Approximate values from a learned model for real and hypothetical materials

Calculations on Cr1 Ru2 Si1 [P4/mmm, no. 123] with ML-DFT-r2SCAN yield a bulk modulus B0 of 261 GPa.

With ML-DFT-PBEsol, we obtain for Tc3Co4Ge [I4/mmm] a bulk modulus B0 of 279 GPa.